Output of a DFT surrogate for real and hypothetical materials

[ML-r2SCAN] omega-Ti, dilute limit of Al doping: ΔH_sol (elemental solute reference) = -0.91 eV
[ML-r2SCAN] Ga4Pt3Sr2Si [P-4m2]: E_form = -0.81 eV atom⁻¹
[ML-r2SCAN with HSE06 band edges] Bi2SO10Te2 [C2/c], Cl_O (remark: further charges may be stable): trap level E_t − E_v (+1/0) = 3.07 eV
[ML-r2SCAN] Fr2GeSe4 [Pnma]: isotopically pure average lattice thermal conductivity at 300 K (r2SCAN, BTE) = 0.35 W/mK
[ML-HSE06, on the structure from r2SCAN+U] FeBiO3 [R3c]: ion-clamped dielectric constant = 6.33
[ML-r2SCAN] Cd3V10Th5Ba2O40 [I-4m2], at 300 K: isotopically pure κ_ph = 1.41 W/mK
[ML-r2SCAN] CaMgO2 [Cmc21]: static relative permittivity = 9.8
[ML-HSE06] Tl6MoO12 [R-3]: estimated band-gap energy = 1.44 eV
[ML-r2SCAN with HSE06 band edges] Sn4As3 on 6H-SiC(0001) (remark: this method failed a lab check): E_c − E_F at the interface = 0.88 eV
[ML-r2SCAN with HSE06 band edges] TiAl2 on β-Ga2O3(100) (remark: this method failed a lab check): E_c − E_F at the interface = 0.04 eV
[ML-HSE06] SrS [Fm-3m], Ga_S (remark: further charges may be stable): trap level E_t − E_v (0/−1) = 2.36 eV
[ML-r2SCAN] Re3Ir gate electrode on amorphous Al2O3 (remark: a learned potential made the glass; this method failed a lab check): metal gate effective work function = 4.50 eV